Estimated by a model fitted to DFT

{"compound": "orthorhombic BiVO4(010) grown on orthorhombic GeAsSe(001)", "method": "ML-estimated r2SCAN+rVV10", "work of separation [J/m²]": 0.35}
{"compound": "orthorhombic CaCl2(100) grown on tetragonal ZnIn2Te4(100)", "method": "ML-estimated r2SCAN+rVV10", "work of separation [J/m²]": 0.34}
{"compound": "hexagonal NiAs(10-11) grown on hexagonal MoTe2(0001)", "method": "ML-estimated r2SCAN+rVV10", "remark": "this method failed a lab check: work of separation", "work of separation [J/m²]": 0.82}
{"compound": "Pm-3m RbCaF3(100) on P-3m1 SnS2(0001)", "method": "ML-estimated r2SCAN+rVV10", "work of separation [J/m²]": 0.26}
{"compound": "monoclinic ZrTe3(001) grown on tetragonal YPO4(110)", "method": "ML-estimated r2SCAN+rVV10", "remark": "this method failed a lab check: work of separation", "work of separation [J/m²]": 0.29}
{"compound": "trigonal Sb2Te(0001) grown on tetragonal AgInSe2(101)", "method": "ML-estimated r2SCAN+rVV10", "remark": "this method failed a lab check: work of separation", "work of separation [J/m²]": 0.3}
{"compound": "I41/amd YVO4(110) on P63/m Ba4Ta2O9(0001)", "method": "ML-estimated r2SCAN+rVV10", "work of separation [J/m²]": 0.84}
{"compound": "tetragonal ZnSnAs2(110) grown on cubic LiI(110)", "method": "ML-estimated r2SCAN+rVV10", "work of separation [J/m²]": 0.59}
{"compound": "monoclinic YTaO4(001) grown on monoclinic TaON(100)", "method": "ML-estimated r2SCAN+rVV10", "work of separation [J/m²]": 2.65}
{"compound": "Ag(001)/Ca-terminated CaTiO3(010)", "method": "ML-estimated r2SCAN+rVV10", "remark": "this method failed a lab check: a work of adhesion's change between two substrates", "work of separation [J/m²]": 0.72}
{"compound": "tetragonal NbAs(001) grown on orthorhombic Cr3C2(001)", "method": "ML-estimated r2SCAN+rVV10", "work of separation [J/m²]": 4.47}
{"compound": "cubic Au(100) grown on tetragonal BiOF(001)", "method": "ML-estimated r2SCAN+rVV10", "remark": "this method failed a lab check: work of separation", "work of separation [J/m²]": 0.58}